# Learned estimates of DFT results (not first-principles results)

At the ML-r2SCAN, averaged at 300 K, over all directions level, Sr2Sn3O8 [C2/m] shows a mean hole effective mass mh* of 4 m₀. According to ML-r2SCAN+rVV10, C₁₈H₂₀BaN₄O₆ [P-1, triclinic] has a hole effective mass mp* of 13 m₀. At the ML-r2SCAN+rVV10 level, Br₆CuLaTl [P3, trigonal] shows a hole effective mass mp* of 5 m₀. At the ML-r2SCAN+rVV10 level, I₅K₂Pr [Pnma, orthorhombic] shows a hole effective mass mp* of 2.0 m₀.